Output of a DFT surrogate for real and hypothetical materials:

With ML-DFT (r2SCAN), we obtain for Fe5Si3MoPd6Ru (Ima2) a magnetisation μ0M of 0.814 T.
Calculations on La6GeP2S3 (C2/m) with ML-r2SCAN+rVV10 yield a hyperbolic spectral bandwidth Δ(ħω) of 0.000 eV.